Learned estimates of DFT results for known or invented materials

Calculations on TiHI2 in R3m with ML-r²SCAN+rVV10 yield an electron effective mass m* of 2.5 m₀.

Calculations on monoclinic C₁₄H₈N₂ in #15 with ML-r²SCAN+rVV10 yield an electron effective mass m* of 3 m₀.

Calculations on cubic HfZr₂ZnSn₃Pd₂ in #216 with ML-r²SCAN yield an electron effective mass m* of 0.6 m₀.

Calculations on orthorhombic YBiRu₂O₇ in #74 with ML-r²SCAN yield an electron effective mass m* of 1.8 m₀.

Calculations on tetragonal ordered Rb₀.₈Cs₀.₂I in #79 with ML-r²SCAN+rVV10 yield an electron effective mass m* of 0.4 m₀.

With ML-r²SCAN+rVV10, we obtain for monoclinic Ti(CO₄)₂·2H₂O in #14 an electron effective mass m* of 6 m₀.

Calculations on cubic Zn₂MnHfO₆ in #225 with ML-r²SCAN+U yield an electron effective mass m* of 1.2 m₀.

With ML-r²SCAN+rVV10, we obtain for Ba3Y2Cd5Ge3B2O20 in P-1 an electron effective mass m* of 0.4 m₀.

With ML-r²SCAN, we obtain for hexagonal ScHTe in #187 an electron effective mass m* of 0.5 m₀.

With ML-r²SCAN+rVV10, we obtain for Rb2NpI6 in R-3 an electron effective mass m* of 11 m₀.

Calculations on tetragonal Ba₂MgH₄F₂ in #139 with ML-r²SCAN, without spin-orbit coupling, over all directions yield an electron effective mass m* of 0.6 m₀.

With ML-r²SCAN, we obtain for hexagonal Ba₄CuP₃ in #194 an electron effective mass m* of 0.7 m₀.